## KCO7 (P21/c)
ML-DFT-r2SCAN results
maximum longitudinal phonon frequency at the Gamma point: 1579 cm^-1

## BaCaZnSb2 (Cmc2_1, No. 36)
ML-r²SCAN+rVV10 results
maximum longitudinal phonon frequency at the Gamma point: 227 cm^-1

## Cu2HgSiSe4 (Pna2_1, No. 33)
ML-DFT-r2SCAN results
maximum longitudinal phonon frequency at the Gamma point: 414 cm^-1

## aluminium tantalate (AlTaO4) (C2/m, No. 12)
ML-DFT-r2SCAN results
maximum longitudinal phonon frequency at the Gamma point: 1041 cm^-1

## BaSn2Te2Se (Pmm2, No. 25)
ML-r²SCAN+rVV10 results
maximum longitudinal phonon frequency at the Gamma point: 173 cm^-1

## MgCaO2 (R-3m)
ML-DFT-r2SCAN results
maximum longitudinal phonon frequency at the Gamma point: 641 cm^-1

## CaCd3O4 (Pmmm)
ML-DFT-r2SCAN results
maximum longitudinal phonon frequency at the Gamma point: 507 cm^-1

## rock-salt sodium hydride
ML-r²SCAN+rVV10 results
maximum longitudinal phonon frequency at the Gamma point: 977 cm^-1

## Au2ZnHfTe4 (P1, No. 1)
ML-DFT-r2SCAN results
maximum longitudinal phonon frequency at the Gamma point: 200 cm^-1

## Ba2H3Cl (P-3m1, No. 164)
ML-DFT-r2SCAN results
maximum longitudinal phonon frequency at the Gamma point: 981 cm^-1

## K4Rb6V5O5F25 (Cc)
ML-DFT-r2SCAN results
maximum longitudinal phonon frequency at the Gamma point: 1042 cm^-1

## Sr2B3Ir5F25 (Pm)
ML-DFT-r2SCAN results
maximum longitudinal phonon frequency at the Gamma point: 1150 cm^-1